{"formula": "As₂GePbS₅Tl", "sg": "#2", "case": "neutral vacant S site, S-rich growth conditions", "xc": "ML-r2SCAN", "formation energy E_f [eV]": 1.22}
{"formula": "Lu₂Mo₃O₁₂", "sg": "#15", "xc": "ML-HSE06", "high-frequency dielectric constant": 3.94}
{"formula": "O₈V₄Y(001) slab", "sg": "#14", "xc": "ML-RPBE", "RPBE-calculated nitrogen adsorption energy ΔE_N* [eV]": 0.38}
{"formula": "C₁₆H₁₆N₂O₃", "sg": "#2", "case": "H interstitial, in the growth limit that most favours this defect", "xc": "ML-r²SCAN with HSE06 band edges", "remark": "further charges may be stable", "defect formation energy E^f for a mid-gap Fermi level [eV]": 1.17}
{"formula": "LaGaₓSc₁₋ₓO₃ (x = 0.75)/sodium niobate interface, pseudomorphic on CaTiO₃(001)", "xc": "an ML model of a dielectric-dependent hybrid+SOC", "remark": "this method failed a lab check", "ΔE_v (LaGa₀.₇₅Sc₀.₂₅O₃ relative to NaNbO₃) [eV]": 0.15}
{"formula": "platinum diphosphide (100) (Pa3̄) on a germanium (100) (Fd3̄m) substrate", "xc": "ML-r²SCAN+rVV10", "remark": "this method failed a lab check", "work of separation [J/m²]": 1.96}
{"formula": "ScPd on CdSe(10-10)", "xc": "ML-r²SCAN with HSE06 band edges", "remark": "this method failed a lab check", "n-type Schottky barrier height [eV]": -0.28}
{"formula": "HO₄SeY₃", "sg": "#166", "xc": "ML-r2SCAN", "electron effective mass m* [m0]": 0.89}
{"formula": "In₂La₂Zn₃Zr₃", "sg": "#166", "xc": "ML-r2SCAN", "predicted E_gap [eV]": 0.00}
{"formula": "bilayer GaP", "xc": "ML-r²SCAN+rVV10", "remark": "this method failed a lab check", "work of separation [J/m²]": 0.354}
{"formula": "Fm-3m KF(100) on Fm-3m PbSe(110)", "xc": "ML-r²SCAN+rVV10 with HSE06 band edges", "ΔE_v (KF relative to PbSe) [eV]": -4.37}
{"formula": "ordered Cs₀.₇₅K₀.₂₅ZnP", "sg": "#194", "xc": "ML-r2SCAN", "high-frequency dielectric constant ε_∞ (r2SCAN)": 7.08}
{"formula": "BTi(210) slab", "sg": "#221", "xc": "ML-r2SCAN", "surface energy per unit area [J/m²]": 2.92}
{"formula": "BaCl₄Rb₂", "sg": "#55", "xc": "ML-r²SCAN+rVV10", "electron effective mass m* [m0]": 0.49}
{"formula": "Ta₂Se contact to tin monosulfide monolayer", "xc": "ML-r²SCAN+rVV10", "unrelaxed W_sep [J/m²]": 0.34}
{"formula": "Ga12Sb12As4Se3", "sg": "P3m1", "xc": "ML-r²SCAN+rVV10", "predicted E_gap [eV]": 0.11}